Surrogate-model predictions

Formula; Space group; Case; Theory; Remark; Result
hafnon (HfSiO4); -; As on Si's site next to La on Hf's site; ML-HSE06; -; binding energy of the 0 complex 0.46 eV
4H-SiC; -; Ag_Si substitutional defect and C substituting for Si on neighbouring sites; ML-estimated HSE06; -; binding energy (positive if they attract) (Ag_Si(-1) + C_Si(0) → Ag_Si–C_Si(-1)) 0.62 eV
sapphire (Al2O3); -; manganese atom occupying an aluminum site next to an extra, interstitial hydrogen atom; surrogate HSE06; -; association energy for Mn_Al(-1) + H_i(+1) → Mn_Al–H_i(0) 0.99 eV
rutile TiO2; P42/mnm; one Sc atom in place of a host Ti atom paired with a vacancy on the Ti sublattice at nearest-neighbour distance; ML-estimated HSE06; shallow levels aren't counted; transition level below conduction band (0/-1) 2.79 eV
2H-WS2; -; Li at an interstitial site adjacent to a single Si atom replacing W; ML-HSE06; -; neutral complex dissociation energy 1.84 eV
ZrO2; P21/c; Fe migration by the interstitial mechanism, monoclinic, charge +2; estimated r2SCAN; -; migration enthalpy 3.24 eV
zinc-blende ZnS; F-43m; Cu_Zn substitutional defect and Nb at a site normally held by Zn side by side; ML-predicted HSE06; -; binding energy (positive if they attract) (Fermi level at the valence band's top) 0.03 eV
zircon (ZrSiO4); -; Hf on Zr's site next to Y on Zr's site; ML-estimated HSE06; -; pair binding energy at total charge -1 0.02 eV
wurtzite AlN; -; O atom at an interstitial site beside a Na_Al substitution; ML-predicted HSE06; shallow levels aren't counted; transition level above valence band (+2/+1) 0.2 eV
C; Fd-3m; nearest-neighbour pair of Au occupying one C site and interstitial C; ML-predicted HSE06; -; complex binding energy for total charge +2 4.71 eV
beta-Ga2O3; C2/m; substitutional Sb on the Ga site as a nearest neighbour of the Ge-on-Ga substitution; ML-HSE06; -; pair binding energy at total charge +3 -0.66 eV
MgO; Fm-3m; complex of Hf in place of one Mg atom and Y on the Mg site; ML-HSE06; shallow levels aren't counted; +2/+1 level, VBM-referenced 5.08 eV